Surrogate-model predictions for possibly hypothetical materials

| Compound | Space group | Theory | Bulk modulus B [GPa] |
|---|---|---|---|
| Nb4Ag7Au | C2, #5 | ML-r2SCAN+rVV10 | 144 |